Estimates for ideal, clean interfaces

surrogate r²SCAN+rVV10 run on TiGa3(112)/SrSb2O6(10-12) stack (remark: this method failed a lab check: work of separation) finished: work of separation = 1.86 J/m²
surrogate r²SCAN+rVV10 run on P6/mmm SrAg5(10-10) on Pm-3m RuAl(110) finished: work of separation = 2.23 J/m²